Estimated by a model fitted to DFT

Within ML-predicted r²SCAN, migration of the Cd interstitial in wurtzite GaN (q = +2) is found to have a migration barrier of 1.01 eV.